A fitted model's guesses for materials that may not exist

[ML-DFT (r2SCAN)] amorphous Nb₀.₇₃W₀.₁Ti₀.₀₉Si₀.₀₈O₂.₄₆₅ (remark: a learned potential made the glass): low-frequency dielectric constant = 19
[ML-DFT (r2SCAN)] amorphous Bi59P19K17Co5 oxide (remark: a learned potential made the glass): low-frequency dielectric constant = 18
[ML-DFT (r2SCAN)] amorphous Zr50Si50 oxynitride with 25% N (remark: a learned potential made the glass): low-frequency dielectric constant = 14
[ML-DFT (r2SCAN)] amorphous Al₀.₄₃Hf₀.₃₆La₀.₁₇Si₀.₀₄O₁.₇ (remark: a learned potential made the glass): low-frequency dielectric constant = 15
[ML-DFT (r2SCAN)] amorphous As53Ge25Se22 (remark: a learned potential made the glass): low-frequency dielectric constant = 16
[ML-DFT (r2SCAN)] amorphous P₀.₃₇Nb₀.₃₇Hf₀.₂₆O₂.₃₇ (remark: a learned potential made the glass): low-frequency dielectric constant = 12
[ML-DFT (r2SCAN)] amorphous Zn₀.₅₂In₀.₃₈Sn₀.₁O₁.₂₉ (remark: a learned potential made the glass): low-frequency dielectric constant = 15
[ML-DFT (r2SCAN)] amorphous Ge₀.₂₃As₀.₁₅Se₀.₃₃S₀.₂₉ (remark: a learned potential made the glass): low-frequency dielectric constant = 8
[ML-DFT (r2SCAN)] amorphous Te₀.₅₅Ta₀.₁₆Nb₀.₁₆Al₀.₁₃O₂.₀₉₅ (remark: a learned potential made the glass): low-frequency dielectric constant = 19
[ML-DFT (r2SCAN)] amorphous Ge₀.₂As₀.₃₈Se₀.₄₂ (remark: a learned potential made the glass): low-frequency dielectric constant = 11
[ML-DFT (r2SCAN)] amorphous Si28Te51Se21 (remark: a learned potential made the glass): low-frequency dielectric constant = 10
[ML-DFT (r2SCAN)] amorphous Ta₀.₆Ge₀.₄O₂.₃ (remark: a learned potential made the glass): low-frequency dielectric constant = 13